SiSe2 homobilayer by ML-r²SCAN+rVV10 (remark: this method failed a lab check) -> ideal work of separation 0.248 J/m²